Surrogate-model predictions

At the estimated HSE06 level, a complex of Mg replacing a Hf atom and an extra, interstitial O atom in monoclinic HfO2 in P21/c (remark: shallow levels aren't counted) shows a 0/-2 level below the conduction band minimum of 3.96 eV. According to ML-predicted HSE06, Be on Si's site next to Zr on Si's site in Si2N2O in Cmc21 (remark: shallow levels aren't counted) has a charge transition level (0/-1) below the conduction band minimum of 5.35 eV. According to ML-estimated HSE06, Mg on Al's site next to Ni on Al's site in wurtzite AlN (remark: shallow levels aren't counted) has a E_C − ε(0/-1) of 4.65 eV. At the surrogate HSE06 level, the O_C substitutional defect next to Cr at an interstitial site in diamond (remark: shallow levels aren't counted) shows a E_C − ε(+2/+1) of 4.78 eV. At the ML-estimated HSE06 level, Ti on the Hf sublattice in the first coordination shell of interstitial C in HfZrO4 in Pc (an ordered alloy) (remark: shallow levels aren't counted) shows a transition level below conduction band (-2/-3) of 1.26 eV. At the ML-HSE06 level, the first-neighbour pair formed by a single W atom replacing Al and the Y-on-La substitution in rhombohedral perovskite LaAlO3 (remark: shallow levels aren't counted) shows a transition level below conduction band (+1/0) of 0.83 eV. According to surrogate HSE06, B occupying one Si site in the first coordination shell of Ge at a site normally held by C in 3C-SiC in F-43m (remark: shallow levels aren't counted) has a transition level below conduction band (+1/0) of 1.74 eV. According to ML-estimated HSE06, a single Cu interstitial as a nearest neighbour of the Si monovacancy in α-quartz SiO2 (remark: shallow levels aren't counted) has a E_C − ε(0/-1) of 4.34 eV. At the ML-predicted HSE06 level, Sr replacing a Ga atom paired with a Zn atom occupying a Ga site in monoclinic Ga2O3 (remark: shallow levels aren't counted) shows an energy of the -1/-2 transition below the conduction band bottom of 2.55 eV. At the ML-predicted HSE06 level, one Ag atom in place of a host B atom immediately neighbouring an extra C atom between lattice sites in c-BN (remark: shallow levels aren't counted) shows a ε(+2/+1) measured down from the conduction band edge of 5.69 eV.